Surrogate-model predictions for real and hypothetical materials

ML-G0W0 with spin-orbit coupling run on Bi2(O2)Br4 (space group C2/m, monoclinic) finished: estimated band gap E_g = 2.59 eV
ML-r²SCAN+D3 run on non-crystalline Si12As43Te7Se38 (remark: a learned potential made the glass) finished: estimated bandgap without tail states = 1.63 eV
ML-r²SCAN+U run on CuNi2TeO6 (space group R3, rhombohedral) finished: modulus of rigidity = 67 GPa
ML-r²SCAN+rVV10 run on CaSb6S9 (space group P-31m, trigonal) finished: formation energy from the elements = -0.51 eV per atom
ML-RPBE run on MgB2SnAs4 (space group I-42m), (102) surface finished: RPBE-calculated hydrogen adsorption energy ΔE_H* = -0.40 eV
ML-DFT (r2SCAN) run on Be3CdPo4(102) surface (space group I-42m, tetragonal) finished: surface formation energy = 0.28 J m⁻²
ML-hybrid DFT (HSE06) run on amorphous Al43Sr39Y18 oxide (remark: a learned potential made the glass) finished: estimated bandgap energy with band tails included = 4.74 eV
ML-DFT (r2SCAN) run on Ag3BiTe3 (space group P21/c), (100) surface finished: ionisation energy = 5.06 eV
ML-r²SCAN with HSE06 band edges run on Ag2HgGeS4 (space group I-42m, tetragonal), chromium-for-silver substitution (Cr(Ag)), at the chemical potential limit most favorable to the defect (remark: further charges may be stable) finished: formation energy ΔE_f with the Fermi level at the center of the bandgap = 1.29 eV
ML-r²SCAN+rVV10 with HSE06 band edges run on tetragonal CuAl2(211)/trigonal SrMg2As2(10-11) interface (remark: this method failed a lab check) finished: n-type Schottky barrier height = 0.77 eV
ML-DFT (r2SCAN) run on Pt2IrAl (space group Fm-3m) finished: estimated band gap E_g = 0.00 eV
ML-r²SCAN+U run on Ti13NbNi4Ge2O38 (space group P21) finished: estimated band gap E_g = 0.61 eV
ML-DFT (r2SCAN) run on Ca2AuAs2 (space group Cmmm, orthorhombic) finished: estimated band gap E_g = 0.00 eV
ML-hybrid DFT (HSE06) run on CaZr(AsO4)2(114) surface (space group I-4m2, tetragonal), from the bulk band edges finished: ionisation energy = 8.58 eV
ML-DFT (r2SCAN) run on Re3Y on top of a-SiO2 (remark: a learned potential made the glass; this method failed a lab check) finished: eWF = 3.35 eV
ML-r²SCAN+rVV10 run on non-crystalline B0.52La0.48O0.261N0.826 (remark: a learned potential made the glass) finished: mass density = 5.08 g cm⁻³
ML-r²SCAN+rVV10 with HSE06 band edges run on hexagonal SrPd5(10-10)/rhombohedral CuInO2(11-20) interface (remark: this method failed a lab check) finished: n-type Schottky barrier height = 0.50 eV
ML-DFT (r2SCAN) run on AuScHfO5 (space group P1, triclinic) (remark: without LO-TO splitting) finished: highest optical phonon frequency at Γ = 733 cm-1
ML-r²SCAN with HSE06 band edges run on Mg2La/InAs(110) metal-semiconductor junction (remark: this method failed a lab check) finished: n-type Schottky barrier height = -0.55 eV
ML-HSE06 on a learned potential's paths run on Ca2TiRuO7 (space group P4bm, tetragonal), diffusion of interstitial calcium, ion charge: 2, path: the easiest finished: E_mig = 0.37 eV
ML-DFT (r2SCAN) run on Sc4Ti2Cu2Sb3As2 (space group I-4m2) finished: estimated band gap E_g = 0.00 eV
ML-hybrid DFT (HSE06) run on NaAlSeS(101) surface (space group Cc, monoclinic), from the bulk band edges finished: ionisation energy = 6.48 eV
ML-r²SCAN+rVV10 run on RbH3 (space group P2/c, monoclinic) finished: conduction-band effective mass = 0.91 m_0
ML-HSE06 + spin-orbit coupling run on junction between In0.875Ga0.125As0.4375P0.5625 and InAs1−xPx (x = 0.625), coherently strained to (001)-oriented InP (remark: this method failed a lab check) finished: barrier height for holes going from In0.875Ga0.125As0.4375P0.5625 to InAs0.375P0.625 = 0.00 eV
ML-r²SCAN+rVV10 and HSE06 run on Mg4CoSe5 (space group I-4, tetragonal) finished: optical permittivity ε_opt = 4.54
ML-r²SCAN+rVV10 with HSE06 band edges run on Zn(0001) on BeAl2O4(101) (olivine structure) finished: n-type Schottky barrier height = 4.16 eV
ML-r²SCAN+rVV10 with HSE06 band edges run on Ni(111) deposited on LaInO3(001) finished: n-type Schottky barrier height = 1.58 eV
ML-DFT (r2SCAN) run on TiRh3Al2(115) surface (space group P4/nmm, tetragonal) finished: surface formation energy = 1.97 J m⁻²
ML-hybrid DFT (HSE06) run on CaPoO3 (space group R3c, rhombohedral) finished: estimated band gap E_g = 4.14 eV
ML-DFT (r2SCAN) run on NiIr3Sb12 (space group R-3) finished: estimated band gap E_g = 0.00 eV
ML-DFT (r2SCAN) run on Nb dissolved in Co (hcp) at 450 K finished: ΔG_seg at grain boundaries = -0.49 eV
ML-r²SCAN+rVV10 run on 1L-MoTe2 in contact with Bi(01-12) finished: unrelaxed work of adhesion = 0.36 J m⁻²